A fitted model's guesses for known or invented materials (not simulated directly).

We ran ML-r2SCAN meta-GGA on the ScCu–ZnSe (001) interface and found that its interface energy is -1.1 J/m².
We ran ML-r2SCAN meta-GGA on VB2 on InP(110) and found that its interface energy is 1.6 J/m².
We ran ML-r2SCAN meta-GGA on the Sm–InAlP2 (001) interface and found that its interface energy is -3.1 J/m².
We ran ML-r2SCAN meta-GGA on Pd2B on BeTe(001) and found that its interface energy is 0.7 J/m².
We ran ML-r2SCAN meta-GGA on the PdH–H-terminated diamond (110) interface and found that its interface energy is 0.0 J/m².
When the YSn3–c-BN (001) interface is calculated with ML-r2SCAN meta-GGA, the interface energy is 3.2 J/m².
We ran ML-r2SCAN meta-GGA on AuSb2 on F-terminated diamond(111) and found that its interface energy is -4.9 J/m².
We ran ML-r2SCAN meta-GGA on IrO2 on InGaAs2(110) and found that its interface energy is -1.7 J/m².
When the WIr–InAlAs2 (110) interface is calculated with ML-r2SCAN meta-GGA, the interface energy is 1.2 J/m².
When the VRh–In2AsP (001) interface is calculated with ML-r2SCAN meta-GGA, the interface energy is 0.2 J/m².
When the TiZn2–Ge (111) interface is calculated with ML-r2SCAN meta-GGA, the interface energy is 0.5 J/m².
We ran ML-r2SCAN meta-GGA on Al on diamond(110) and found that its interface energy is 3.2 J/m².
When Ti3Ga on 4H-SiC(000-1) is calculated with ML-r2SCAN meta-GGA, the interface energy is 0.4 J/m².
When Nb5Si3 on Ge(110) is calculated with ML-r2SCAN meta-GGA, the interface energy is 1.2 J/m².
When the Zr2Rh–ZnO (10-10) interface is calculated with ML-r2SCAN meta-GGA, the interface energy is -4.1 J/m².
When the Pd5B2–Ga2AsSb (110) interface is calculated with ML-r2SCAN meta-GGA, the interface energy is 0.2 J/m².